Machine-learning estimates, not calculations

## Pnma Ir2Si(100) on P-43m Cu3TaS4(100)
ML-estimated r²SCAN+rVV10 results
remark: this method failed a lab check: work of separation
work of separation (WoS): 2.1 J m⁻²